Machine-learning estimates, not calculations

According to ML-predicted r2SCAN+rVV10, NiAl(110) on TiSi-ended Ti5Si3(0001) (Mn5Si3 structure) (remark: this method has passed no lab check, and failed one on pairs that react) has a work of separation of 2.8 J m-2.
According to ML-predicted r2SCAN+rVV10, P-3m1 MgAl2C2(0001) on Fddd Ag2SO4(001) has a work of separation of 1.74 J m-2.
According to ML-predicted r2SCAN+rVV10, hexagonal Nb2GaC (0001) deposited on tetragonal TiGa3 (101) has a work of separation of 3.71 J m-2.
According to ML-predicted r2SCAN+rVV10, hexagonal NiAs (10-10) deposited on tetragonal Ti5Se4 (110) has a work of separation of 0.9 J m-2.
According to ML-predicted r2SCAN+rVV10, orthorhombic CoGe2 (111) deposited on hexagonal VB2 (10-12) has a work of separation of 3.22 J m-2.
At the ML-predicted r2SCAN+rVV10 level, P42/nmc HfO2(101) on P63mc ZnO(10-10) shows a work of separation of 1.41 J m-2.
According to ML-predicted r2SCAN+rVV10, TaSi2 (10−11) covered by Mo (110) (remark: this method has passed no lab check, and failed one on pairs that react) has a work of separation of 4.29 J m-2.
According to ML-predicted r2SCAN+rVV10, body-centered cubic Ra (110) deposited on hexagonal LaGa2 (10-11) has a work of separation of 1.24 J m-2.
At the ML-predicted r2SCAN+rVV10 level, P6/mmm HfB2(11-20) on Cmcm TlI(010) (remark: this method failed a lab check: work of separation) shows a work of separation of 1.13 J m-2.
At the ML-predicted r2SCAN+rVV10 level, orthorhombic Ag2O3 (010) deposited on InSe (0001) (P63/mmc) shows a work of separation of 0.62 J m-2.
According to ML-predicted r2SCAN+rVV10, Pnnm NiSb2(010) on P-62m Pt2Ge(10-10) has a work of separation of 1.92 J m-2.
According to ML-predicted r2SCAN+rVV10, cubic RuAl (100) deposited on orthorhombic BiInO3 (110) (remark: this method failed a lab check: work of separation) has a work of separation of 1.88 J m-2.
According to ML-predicted r2SCAN+rVV10, Pd-terminated PdCoO2 (0001) covered by W (110) (remark: this method has passed no lab check, and failed one on pairs that react) has a work of separation of 6.04 J m-2.
According to ML-predicted r2SCAN+rVV10, cubic TaIr3 (100) deposited on scheelite-type CaWO4 (001) (remark: this method failed a lab check: work of separation) has a work of separation of 2.38 J m-2.
At the ML-predicted r2SCAN+rVV10 level, cubic LaN (100) deposited on cubic In2O3 (100) shows a work of separation of 2.05 J m-2.
According to ML-predicted r2SCAN+rVV10, orthorhombic SnS (100) deposited on tetragonal Ga2AsP (100) [zincblende (110)] has a work of separation of 0.38 J m-2.
According to ML-predicted r2SCAN+rVV10, tetragonal Zr2Ni (110) deposited on orthorhombic Ca2Sn (100) (remark: this method failed a lab check: work of separation) has a work of separation of 1.92 J m-2.
According to ML-predicted r2SCAN+rVV10, hexagonal TaSi2 (0001) deposited on hexagonal Ti2AlC (0001) has a work of separation of 4.9 J m-2.
According to ML-predicted r2SCAN+rVV10, AlPO4 (10−12) covered by Pd (001) (remark: this method failed a lab check: a work of adhesion's change between two substrates) has a work of separation of 0.8 J m-2.
At the ML-predicted r2SCAN+rVV10 level, TaC (110) covered by Cd (0001) (remark: this method has passed no lab check, and failed one on pairs that react) shows a work of separation of 2.28 J m-2.
According to ML-predicted r2SCAN+rVV10, I4/mmm Gd2BiO2(103) on I41/amd ScPO4(110) (remark: this method failed a lab check: work of separation) has a work of separation of 0.91 J m-2.
According to ML-predicted r2SCAN+rVV10, hexagonal LaZn5 (10-10) deposited on tetragonal Co2B (110) has a work of separation of 3.91 J m-2.
According to ML-predicted r2SCAN+rVV10, P-3m1 MgI2(01-11) on Pbcm TlF(001) has a work of separation of 0.39 J m-2.
At the ML-predicted r2SCAN+rVV10 level, MgTiO3 (0001) covered by Ca (111) (remark: this method failed a lab check: a work of adhesion's change between two substrates) shows a work of separation of 1.83 J m-2.
At the ML-predicted r2SCAN+rVV10 level, trigonal CaMg2Bi2 (0001) deposited on orthorhombic SrSi6N8 (010) shows a work of separation of 1.23 J m-2.
At the ML-predicted r2SCAN+rVV10 level, tetragonal MoSi2 (101) deposited on α-GaF3 (0001) (remark: this method failed a lab check: work of separation) shows a work of separation of 1.53 J m-2.
At the ML-predicted r2SCAN+rVV10 level, NaCl-type LiI (100) deposited on monoclinic Ag2SiS3 (001) shows a work of separation of 0.27 J m-2.
According to ML-predicted r2SCAN+rVV10, cubic SrTl (110) deposited on tetragonal CuInS2 (101) (remark: this method failed a lab check: work of separation) has a work of separation of 1.57 J m-2.
According to ML-predicted r2SCAN+rVV10, P3121 BeF2(10-10) on Fm-3m SrCl2(110) has a work of separation of 0.69 J m-2.
At the ML-predicted r2SCAN+rVV10 level, cubic LaS (100) deposited on hexagonal KSnAs (10-10) (remark: this method failed a lab check: work of separation) shows a work of separation of 0.9 J m-2.
According to ML-predicted r2SCAN+rVV10, cubic InAs (110) deposited on cubic PbSe (100) has a work of separation of 0.32 J m-2.
According to ML-predicted r2SCAN+rVV10, Fm-3m Li2S(110) on P-43m Cu3NbS4(110) has a work of separation of 0.82 J m-2.